Estimates for ideal, clean interfaces

crystal	theory	remark	result
Rh(111) on Hf-ended SrHfO3(010) (orthorhombic perovskite structure)	surrogate r2SCAN+rVV10	this method failed a lab check: a work of adhesion's change between two substrates	ideal work of separation (W_sep) 1.67 J/m2
Pb(111) on Sc2Si2O7(110) (thortveitite structure)	surrogate r2SCAN+rVV10	this method failed a lab check: a work of adhesion's change between two substrates	ideal work of separation (W_sep) 0.36 J/m2
TmTl(110) covered by Nb₃Te₄(101̄0)	surrogate r2SCAN+rVV10	-	separation work 1.65 J/m2
aluminum arsenide (111)B covered by titanium diboride (0001)	surrogate r2SCAN+rVV10	this method failed a lab check: work of separation	separation work 3.68 J/m2
rubidium auride (100) covered by chromium(110)	surrogate r2SCAN+rVV10	this method failed a lab check: work of separation	separation work 1.54 J/m2
Ir₂Si(010) covered by aluminum(111)	surrogate r2SCAN+rVV10	-	separation work 4.06 J/m2
CuZn(110) on RhSi(001) (FeSi structure)	surrogate r2SCAN+rVV10	this method has passed no lab check, and failed one on pairs that react	ideal work of separation (W_sep) 2.62 J/m2
barium molybdate (101) covered by iridium(111)	surrogate r2SCAN+rVV10	this method failed a lab check: work of separation	separation work 0.78 J/m2
palladium(001) in contact with andalusite-type Al₂SiO₅(001)	surrogate r2SCAN+rVV10	this method failed a lab check: a work of adhesion's change between two substrates	ideal work of separation (W_sep) 1.02 J/m2
CaMg₂As₂(101̄1) covered by molybdenum(111)	surrogate r2SCAN+rVV10	this method failed a lab check: work of separation	separation work 1.95 J/m2
P6/mmm YCu5(11-21) on C2/m In2Ge2O7(110)	surrogate r2SCAN+rVV10	this method failed a lab check: work of separation	separation work 2.11 J/m2
ZrRu(110) covered by Nb₅Se₄(110)	surrogate r2SCAN+rVV10	-	separation work 2.28 J/m2
TaMoN(001) covered by Ta₂Se(001)	surrogate r2SCAN+rVV10	-	separation work 0.93 J/m2
gallium fluoride (101̄4) covered by zinc metavanadate (001)	surrogate r2SCAN+rVV10	-	separation work 0.79 J/m2
zinc pyrovanadate (021) covered by red lead (110)	surrogate r2SCAN+rVV10	-	separation work 0.38 J/m2
ruthenium monosilicide (100) covered by lead sulfide (100)	surrogate r2SCAN+rVV10	-	separation work 1.36 J/m2
tetragonal germanium dioxide (100) covered by KErS₂(101̄4)	surrogate r2SCAN+rVV10	-	separation work 0.6 J/m2
lanthanum(001) in contact with Si-terminated A15-type trimolybdenum silicide (110)	surrogate r2SCAN+rVV10	this method has passed no lab check, and failed one on pairs that react	ideal work of separation (W_sep) 2.76 J/m2
Ti₂InN(0001) covered by molybdenum phosphide (0001)	surrogate r2SCAN+rVV10	-	separation work 5.18 J/m2
aluminum(110) covered by scandium digermanide (021)	surrogate r2SCAN+rVV10	-	separation work 1.84 J/m2
lithium chloride (100) covered by niobium iron antimonide (100)	surrogate r2SCAN+rVV10	-	separation work 0.63 J/m2
zinc selenide (100) covered by dicesium trisulfide (010)	surrogate r2SCAN+rVV10	-	separation work 0.58 J/m2
P63/mmc CrSb(0001) on I4/mcm TiSb2(112)	surrogate r2SCAN+rVV10	-	separation work 1.99 J/m2
ferroelectric orthorhombic hafnium oxide (100) covered by LiPb(112̄0)	surrogate r2SCAN+rVV10	this method failed a lab check: work of separation	separation work 0.84 J/m2